Surrogate-model predictions

crystal, theory, remark, work of separation [J/m²]
cubic NaBr (100)/rhombohedral CuFeO2 (01-12) junction, ML-r²SCAN+rVV10, -, 0.4
P-6m2 WC(10-11) on I41/amd YPO4(110), ML-r²SCAN+rVV10, this method failed a lab check: work of separation, 1.18
tetragonal V5Si3 (100)/antifluorite Rh2P (111) junction, ML-r²SCAN+rVV10, -, 4.27
Ruddlesden-Popper Ca3Ti2O7 (100)/tetragonal InGaP2 (100) [zincblende (110)] junction, ML-r²SCAN+rVV10, -, 0.82
cubic NiAl (111)/cubic ThN (100) junction, ML-r²SCAN+rVV10, -, 2.98
monoclinic V2O5 (001)/monoclinic Ga2O3 (100) junction, ML-r²SCAN+rVV10, -, 0.18
Pt3Sn(111) on TiO2(110) (rutile structure), ML-r²SCAN+rVV10, this method failed a lab check: a work of adhesion's change between two substrates, 0.88
monoclinic Co2Al9 (001)/fcc Th (111) junction, ML-r²SCAN+rVV10, -, 2.86
monoclinic MgV2O6 (001)/hexagonal Na3As (10-10) junction, ML-r²SCAN+rVV10, -, 0.6
P-6m2 TaN(11-20) on Im-3m Na(110), ML-r²SCAN+rVV10, -, 1.42
orthorhombic SrSnO3 (001)/β-PbF2 (110) junction, ML-r²SCAN+rVV10, -, 0.97
P63/mcm Zr5Al3C(0001) on P6/mmm LaCu2(10-11), ML-r²SCAN+rVV10, -, 2.86
hcp Os (0001)/L10 MnPt (110) junction, ML-r²SCAN+rVV10, -, 4.56
bcc Mo (100)/defect chalcopyrite ZnIn2Te4 (001) junction, ML-r²SCAN+rVV10, this method failed a lab check: work of separation, 2.66
orthorhombic LaRh (010)/hexagonal Mg (10-10) junction, ML-r²SCAN+rVV10, -, 1.33
body-centered tetragonal In (001)/B2 VTc (100) junction, ML-r²SCAN+rVV10, -, 3.56
Fm-3m Ag(110) on C2/m TaSb2(001), ML-r²SCAN+rVV10, -, 1.97
P42/mnm SnO2(101) on Pnna BiNbO4(010), ML-r²SCAN+rVV10, -, 1.36
cubic ZnSe (110)/perovskite YScO3 (100) junction, ML-r²SCAN+rVV10, -, 1.17
hexagonal GaN (0001)B/cubic Si (111) junction, ML-r²SCAN+rVV10, -, 2.42
I4/mmm ZrH2(112) on P63mc CdS(11-20), ML-r²SCAN+rVV10, this method failed a lab check: work of separation, 1.42
Pbam Ru5Si3(100) on Fm-3m Rh(111), ML-r²SCAN+rVV10, -, 4.62
cubic LaNi2 (111)/hexagonal BN (0001) junction, ML-r²SCAN+rVV10, this method failed a lab check: work of separation, 0.7
Pnnm CrB4(101) on Pm-3m VRh3(100), ML-r²SCAN+rVV10, -, 5.11